According to ML-r²SCAN+rVV10, two-layer Cl₂TeS₂ (remark: this method failed a lab check) has a work of separation of 0.232 J/m².